NiCoTl2F6 (space group #123) by ML-HSE06 -> estimated band gap 4.42 eV
AlZnNa2F7 (space group #74) by ML-HSE06 -> estimated band gap 7.34 eV
NiTa2Zr2S5 (space group #25) by ML-HSE06+D3 -> estimated band gap 0.00 eV
RbSc3O5 (space group Pnma) by ML-PBE0 -> estimated band gap 6.33 eV
C10H12CuN8S2 (space group #14) by ML-HSE06+D3 -> estimated band gap 3.48 eV
Al2EuBr8 (space group #12) by ML-HSE06 -> estimated band gap 3.53 eV
InTiS2 (space group P3m1) by ML-HSE06 -> estimated band gap 0.00 eV
ZrO(NO3)2 (space group C2/c) by ML-HSE06 -> estimated band gap 4.91 eV
ordered Mg0.8Cd0.2Te (space group #160) by ML-HSE06 -> estimated band gap 2.55 eV
CoUHf3Cs4S12 (space group #4) by ML-HSE06 -> estimated band gap 1.77 eV
Rb3La3USe8 (space group R-3m) by ML-HSE06 -> estimated band gap 2.42 eV
NiMn2Ge4Se7 (space group #15) by ML-HSE06 -> estimated band gap 0.87 eV
AuKI6 (space group #2) by ML-HSE06 -> estimated band gap 1.40 eV
Ba5Ca5P6Cl2O24 (space group Pbca) by ML-HSE06 -> estimated band gap 6.89 eV
N24H10F10Mn (space group #2) by ML-HSE06 -> estimated band gap 3.45 eV
Hg3ZrSe2F6 (space group P-3m1) by ML-HSE06 -> estimated band gap 4.38 eV